These calculated values have been blurred a little, so none is exact.

The predicted migration barrier for 3D diffusion for interstitial Ta (Ta(i)) diffusion in zinc-blende GaP (q=0, unpaired electrons: 1) (remark: The search reached its limit of time before it had tried every likely hop, so a lower path is likelier than usual; If the spin changes on the way, to 3 unpaired electrons, the barrier in r2SCAN could be as low as 1.66 eV; If the spin changes on the way, to 3 unpaired electrons, the barrier in HSE06 could be as low as 1.70 eV), using approximate r²SCAN, is about 2.4 eV.
Approximate r²SCAN puts the migration energy barrier along the [0 0 1] direction for interstitial S (S(i)) diffusion in zircon-type ZrSiO4 (q=+2) at about 1.1 eV.
In the approximate HSE06 description of interstitial P (P(i)) diffusion in zinc-blende ZnTe (q=-1) (remark: The final single points moved r2SCAN's barrier by -0.15 eV, so it depends on the k-points, or on which electronic state a run finds), the migration barrier at least along [1 0 -1] is about 0.48 eV.
The approximate r²SCAN number for the migration energy for two-dimensional diffusion in the (0 0 1) plane of interstitial In (In(i)) diffusion in hexagonal La2O3 (q=+1) is about 0.4 eV.
Using approximate r²SCAN, we find that the migration barrier for 3D diffusion for Si migration by the interstitial mechanism in SrTiO3 (I4/mcm, tetragonal, charge +4) is 1.32 eV.
Density functional theory with approximate HSE06 puts the migration energy barrier along the [0 1 0] direction for interstitial Ge (Ge(i)) diffusion in ordered crystalline InGaZnO4 (q=+4) (remark: In r2SCAN a form with the displaced host atom further from the guest, or the host further rearranged, lies up to 0.9 eV below the lowest compact form) at 1.16 eV.
As for interstitial Ar (Ar(i)) diffusion in zinc-blende GaSb (q=0), the migration barrier for 3D diffusion with approximate r²SCAN comes out at 1.23 eV.
With approximate HSE06, the migration energy barrier along the [0 0 1] direction for interstitial H (H(i)) diffusion in wurtzite AlN (q=-1) is about 1.5 eV.
The approximate HSE06 migration barrier for 3D diffusion for the Mg–vacancy pair moving on the Zn sublattice in zinc-blende ZnTe (q=-2) is about 1.19 eV.
When interstitial Zn (Zn(i)) diffusion in orthorhombic Si2N2O (q=0) is treated with approximate HSE06, the migration energy barrier along the [0 0 1] direction is 0.4 eV.
With approximate r²SCAN, the migration barrier for 3D diffusion for interstitial N (N(i)) diffusion in fluorite-type NiSi2 (remark: The final single points moved r2SCAN's barrier by +0.14 eV, so it depends on the k-points, or on which electronic state a run finds) is about 0.2 eV.
